Estimated by a model fitted to DFT

estimated r²SCAN+rVV10 run on AgInSe2(101) [I-42d] on an AlP(110) [F-43m] substrate finished: interfacial work of separation = 0.68 J/m^2
estimated r²SCAN+rVV10 run on ZrN(100) [Fm-3m] on a BaHBr(001) [P4/nmm] substrate (remark: this method failed a lab check: work of separation) finished: interfacial work of separation = 0.62 J/m^2
estimated r²SCAN+rVV10 run on R3m NiS(02-21) on I-42d CuAlTe2(103) (remark: this method failed a lab check: work of separation) finished: interfacial work of separation = 1.07 J/m^2
estimated r²SCAN+rVV10 run on AlWO4(20-1) [C2/m] on an AgAlSe2(101) [I-42d] substrate finished: interfacial work of separation = 0.95 J/m^2